Task: estimate the ML-DFT (r2SCAN) result for Ca2Mg4GeAg3 (Pmma).
Answer: plasma frequency ωp 4.3 eV

Q: What does ML-DFT (r2SCAN) give for La2AgIn (Pmm2)?
A: The plasma frequency ωp is 2.8 eV.